ML-r2SCAN+rVV10 shifted to the HSE06 gap gives MgHg4Te5 in I-4m2 an estimated absorption onset relative to the band gap of 0.06 eV.